Estimated by a model fitted to DFT

ML-predicted r2SCAN+rVV10 gives Fe2B (101) [I4/mcm]/Nb2O5 (001) [C2/c] (remark: this method failed a lab check: work of separation) a work of separation of 1.32 J/m². ML-predicted r2SCAN+rVV10 predicts that YPO4 (100) [I4_1/amd]/SnS (100) [Pnma] has a work of separation of 0.38 J/m². ML-predicted r2SCAN+rVV10 predicts that Ti2N (110) [P4_2/mnm]/MgAu (111) [Pm-3m] has a work of separation of 3.18 J/m². ML-predicted r2SCAN+rVV10 predicts that W (110) [Im-3m]/YGa2 (11-20) [P6/mmm] has a work of separation of 3.58 J/m². ML-predicted r2SCAN+rVV10 predicts that Al (100) [Fm-3m]/AgYTe2 (101) [P-42_1m] (remark: this method failed a lab check: work of separation) has a work of separation of 0.84 J/m². ML-predicted r2SCAN+rVV10 gives Ti3Ge (101) [I-4]/Hf3AlN (001) [Cmcm] a work of separation of 3.63 J/m². ML-predicted r2SCAN+rVV10 predicts that LaSn3 (110) [Pm-3m]/CaHCl (001) [P4/nmm] (remark: this method failed a lab check: work of separation) has a work of separation of 0.3 J/m². ML-predicted r2SCAN+rVV10 gives Ba2PdF6 (100) [Cmce]/ZnTe (100) [F-43m] a work of separation of 0.92 J/m². ML-predicted r2SCAN+rVV10 gives YSb (100) [Fm-3m]/CuAu3 (100) [Pm-3m] a work of separation of 1.93 J/m². ML-predicted r2SCAN+rVV10 gives P6/mmm TaB2(10-11) on Fd-3m LuIr2(111) a work of separation of 3.82 J/m². ML-predicted r2SCAN+rVV10 predicts that YPd3 (111) [Pm-3m]/Ag (100) [Fm-3m] has a work of separation of 2.49 J/m². ML-predicted r2SCAN+rVV10 gives MgMoN2 (0001) [P6_3/mmc]/CuRhO2 (11-20) [R-3m] a work of separation of 2.69 J/m². ML-predicted r2SCAN+rVV10 predicts that CuAu3 (110) [Pm-3m]/CaI2 (0001) [P-3m1] (remark: this method failed a lab check: work of separation) has a work of separation of 0.41 J/m². ML-predicted r2SCAN+rVV10 gives P4/mbm Hf3Ge2(110) on R-3m PdCoO2(0001) a work of separation of 5.44 J/m². ML-predicted r2SCAN+rVV10 gives TaNi2 (001) [I4/mmm]/TaSe3 (10-1) [P2_1/m] a work of separation of 1.73 J/m². ML-predicted r2SCAN+rVV10 gives LaPb3 (100) [Pm-3m]/Ba2ZnSb2 (010) [Ibam] (remark: this method failed a lab check: work of separation) a work of separation of 0.98 J/m². ML-predicted r2SCAN+rVV10 predicts that Ru (10-10) [P6_3/mmc]/Ir (100) [Fm-3m] has a work of separation of 6.28 J/m². ML-predicted r2SCAN+rVV10 gives the VC (110)–Pb (111) interface (remark: this method has passed no lab check, and failed one on pairs that react) a work of separation of 1.96 J/m². ML-predicted r2SCAN+rVV10 gives the Y2Si2O7 (110)–Ni (001) interface (remark: this method failed a lab check: a work of adhesion's change between two substrates) a work of separation of 1.36 J/m². ML-predicted r2SCAN+rVV10 predicts that Cu3Al (021) [Pmmn]/Ca3VN3 (010) [Cmcm] (remark: this method failed a lab check: work of separation) has a work of separation of 1.44 J/m². ML-predicted r2SCAN+rVV10 gives C2/m NbTe2(10-1) on P-3m1 CaMg2Bi2(10-11) (remark: this method failed a lab check: work of separation) a work of separation of 0.32 J/m². ML-predicted r2SCAN+rVV10 gives GaAs (110) [F-43m]/Rb2Se (111) [Fm-3m] a work of separation of 0.24 J/m². ML-predicted r2SCAN+rVV10 gives Y2C (0001) [R-3m]/SrMg2N2 (10-11) [P-3m1] (remark: this method failed a lab check: work of separation) a work of separation of 0.78 J/m². ML-predicted r2SCAN+rVV10 gives CuSe2 (010) [Pnnm]/TaTe2 (20-1) [C2/m] a work of separation of 0.32 J/m².